Surrogate-model predictions

elemental silicon (Si), Ga–B defect pair (Ga(Si)–B(Si))
functional: surrogate HSE06
pair binding energy (Fermi energy at mid-gap, positive means attraction): -0.45 eV

monoclinic ZrO2 (P21/c), Si on Zr's site next to interstitial Ni
functional: ML-predicted HSE06
pair binding energy (Fermi energy at the conduction band edge, positive means attraction): 1.02 eV

α-quartz SiO2 (P3221), interstitial F next to interstitial vanadium (V, which isn't a vacancy)
functional: ML-HSE06
pair binding energy ((F(i)-vanadium(i))^+2 formed from F(i)^0 + vanadium(i)^+2, positive means attraction): 1.01 eV

gallium mononitride (GaN), H–Mg defect pair (H(i)–Mg(Ga))
functional: surrogate HSE06
pair binding energy ((Mg(Ga)-H(i))^0 formed from Mg(Ga)^-1 + H(i)^+1, positive means attraction): 1.12 eV